Machine-learning estimates, not calculations

estimated r2SCAN+rVV10 gives Ni3Se2 (01-12) on KrF2 (112) (remark: this method failed a lab check: work of separation) a W_sep of 2.29 J/m2.

estimated r2SCAN+rVV10 predicts that P63/mmc PdTe(0001) on P63/mmc Nd(0001) has a W_sep of 2.89 J/m2.

estimated r2SCAN+rVV10 predicts that a Sr (001) coating on MoSi2 (101) (remark: this method has passed no lab check, and failed one on pairs that react) has a W_sep of 2.05 J/m2.

estimated r2SCAN+rVV10 gives HfS2 (0001) on NdGaO3 (110) a W_sep of 0.45 J/m2.

estimated r2SCAN+rVV10 gives a Cd (0001) coating on YPO4 (100) (remark: this method failed a lab check: a work of adhesion's change between two substrates) a W_sep of 0.44 J/m2.

estimated r2SCAN+rVV10 predicts that P4/mcc TaTe4(110) on Pnma GdGaO3(001) (remark: this method failed a lab check: work of separation) has a W_sep of 0.36 J/m2.

estimated r2SCAN+rVV10 gives Pnma Ir2Si(100) on C2/m NbAs2(20-1) a W_sep of 3.1 J/m2.

estimated r2SCAN+rVV10 predicts that TmAu (100) on Yb (100) has a W_sep of 2.52 J/m2.

estimated r2SCAN+rVV10 predicts that CsF (100) on cubic C (110) has a W_sep of 0.31 J/m2.

estimated r2SCAN+rVV10 gives hexagonal Co (0001) on Hf2Si (101) a W_sep of 3.77 J/m2.

estimated r2SCAN+rVV10 predicts that I-42d MgSiAs2(101) on F-43m ZnSe(110) has a W_sep of 0.73 J/m2.

estimated r2SCAN+rVV10 gives Mo2N (101) on KCl (110) (remark: this method failed a lab check: work of separation) a W_sep of 0.66 J/m2.

estimated r2SCAN+rVV10 predicts that I4/mmm HfH2(101) on R-3m Ba3As2O8(0001) (remark: this method failed a lab check: work of separation) has a W_sep of 0.32 J/m2.

estimated r2SCAN+rVV10 predicts that P63/mmc Co(10-11) on Pnma ScAlO3(110) (remark: this method failed a lab check: work of separation) has a W_sep of 1.62 J/m2.

estimated r2SCAN+rVV10 gives Pnnm NiSb2(101) on Pm-3m SrTiO3(100) (remark: this method failed a lab check: work of separation) a W_sep of 0.6 J/m2.

estimated r2SCAN+rVV10 predicts that I4/mcm CoSn2(100) on Pm-3m VRh3(110) has a W_sep of 4.31 J/m2.

estimated r2SCAN+rVV10 predicts that Ti3Ge (110) on cubic HfO2 (110) (remark: this method failed a lab check: work of separation) has a W_sep of 2.19 J/m2.

estimated r2SCAN+rVV10 predicts that TeO2 (110) on BaGeF6 (10-10) has a W_sep of 0.41 J/m2.

estimated r2SCAN+rVV10 predicts that Immm V3B4(110) on P21/c Co2Al9(001) has a W_sep of 3.73 J/m2.

estimated r2SCAN+rVV10 predicts that P-6m2 WC(11-20) on P4/mbm Nb3Si2(111) has a W_sep of 4.58 J/m2.

estimated r2SCAN+rVV10 predicts that NiSb (10-10) on YP (100) has a W_sep of 0.79 J/m2.

estimated r2SCAN+rVV10 predicts that TmIn3 (100) on Cu2CdGeTe4 (001) (remark: this method failed a lab check: work of separation) has a W_sep of 1.43 J/m2.

estimated r2SCAN+rVV10 predicts that ZrMo2 (111) on Ag2GeO3 (010) (remark: this method failed a lab check: work of separation) has a W_sep of 4.34 J/m2.

estimated r2SCAN+rVV10 predicts that Au (111) on Hf2S (0001) has a W_sep of 3.95 J/m2.

estimated r2SCAN+rVV10 predicts that Pnnm Pd2B(101) on Fm-3m YB12(110) has a W_sep of 2.81 J/m2.

estimated r2SCAN+rVV10 gives R-3m NaTmS2(10-14) on Pm-3m PbTiO3(110) a W_sep of 1.02 J/m2.

estimated r2SCAN+rVV10 predicts that LuPd (100) on RbCl (100) (remark: this method failed a lab check: work of separation) has a W_sep of 0.36 J/m2.

estimated r2SCAN+rVV10 gives InGaAs2 (100) [zincblende (110)] on Rb2PbCl6 (110) a W_sep of 0.77 J/m2.

estimated r2SCAN+rVV10 predicts that YGa2 (10-11) on As2S3 (010) (remark: this method failed a lab check: work of separation) has a W_sep of 1.06 J/m2.

estimated r2SCAN+rVV10 predicts that NiAs (10-11) on Sb2S3 (100) (remark: this method failed a lab check: work of separation) has a W_sep of 0.75 J/m2.

estimated r2SCAN+rVV10 gives TaB (010) on V3Si (100) a W_sep of 5.67 J/m2.

estimated r2SCAN+rVV10 predicts that In (001) on ZrSiO4 (110) (remark: this method failed a lab check: work of separation) has a W_sep of 0.36 J/m2.